Machine-learning estimates, not calculations

| Crystal | Space group | System | Functional | Remark | Result |
|---|---|---|---|---|---|
| polar orthorhombic HfO2 | - | diffusion of interstitial cobalt, q = +1 | ML-estimated r²SCAN | - | migration barrier 1.97 eV |
| 4H-SiC | P63mc | Bi on Si's site next to Zn on C's site | estimated HSE | - | pair binding energy for (Bi_{Si}-Zn_{C})′ formed from Bi_{Si}• + Zn_{C}′′ (positive = bound) 1.54 eV |
| theta-Al2O3 | C2/m | Li on Al's site next to interstitial vanadium (V, which isn't a vacancy) | ML-predicted HSE | shallow levels aren't counted | trap level Et − Ev (1-/0) 4.79 eV |